Machine-learning estimates, not calculations

P63mc MoN(11-20) on P6/mmm BaAg5(11-21) | surrogate r2SCAN+rVV10 | interfacial work of separation: 2.15 J m-2
Fm-3m niobium carbide (100) on a R-3c gallium fluoride (01-12) substrate | surrogate r2SCAN+rVV10 (remark: this method failed a lab check: work of separation) | interfacial work of separation: 0.87 J m-2
Pm-3m Ti3AlC(110) on an Im-3m Ir3Ge7(110) substrate | surrogate r2SCAN+rVV10 | interfacial work of separation: 4.03 J m-2
R-3m bismuth selenide (0001) on a P63/mmc yttrium fluorosulfide (0001) substrate | surrogate r2SCAN+rVV10 | interfacial work of separation: 0.28 J m-2